## rhombohedral La1 Mg2 Ni3 (space group R3̄m)
ML-r2SCAN meta-GGA results
imaginary dielectric function ε2 (interband only) at 0.5 eV: 72

## tetragonal Co9 Ga6 Ir8 Ta6 (space group I4/mmm)
ML-r2SCAN meta-GGA results
imaginary dielectric function ε2 (interband only) at 0.5 eV: 30.1

## LaPd4Ga2 (space group I4/mmm)
ML-r2SCAN meta-GGA results
imaginary dielectric function ε2 (interband only) at 0.5 eV: 57

## Ta3MnV3S10 (space group Amm2)
ML-r2SCAN meta-GGA results
imaginary dielectric function ε2 (interband only) at 0.5 eV: 9.3

## orthorhombic Au3 Ni14 S44 Sn3 Ta3 (space group Imma)
ML-r2SCAN meta-GGA results
imaginary dielectric function ε2 (interband only) at 0.5 eV: 17.2

## monoclinic Mg15 Pd5 Y20 Zn8 (space group C2/m)
ML-r2SCAN meta-GGA results
imaginary dielectric function ε2 (interband only) at 0.5 eV: 90

## tetragonal Cu1 La9 Rh1 Se7 (space group P4₂/mnm)
ML-r2SCAN+rVV10 results
imaginary dielectric function ε2 (interband only) at 0.5 eV: 55

## Sr3Fe2As3 (space group Cmcm)
ML-r2SCAN meta-GGA results
imaginary dielectric function ε2 (interband only) at 0.5 eV: 7.1

## monoclinic Pu1 Rb2 Se4 Zr1 (space group P2/m)
ML-r2SCAN+rVV10 results
imaginary dielectric function ε2 (interband only) at 0.5 eV: 5.4

## hexagonal Ba1 La1 Mn2 Ni4 (space group P6̄m2)
ML-r2SCAN meta-GGA results
imaginary dielectric function ε2 (interband only) at 0.5 eV: 49

## tetragonal Fe3 Ru1 Y4 (space group P4/mmm)
ML-r2SCAN meta-GGA results
imaginary dielectric function ε2 (interband only) at 0.5 eV: 57

## rhombohedral Au3 Co4 Mg2 Ni2 Sc3 Y2 (space group R3m)
ML-r2SCAN meta-GGA results
imaginary dielectric function ε2 (interband only) at 0.5 eV: 71